Properties predicted by machine learning for known or invented materials (not first-principles results):

[ML-r2SCAN] trigonal Mg2LiC12As in P-3m1: cell volume per atom = 10.9 Å³/atom
[ML-r2SCAN+U] orthorhombic VTiO4 in Pmn21, temp. 300 K: percentage share of four-phonon interactions in the scattering of heat-conducting phonons = 5.03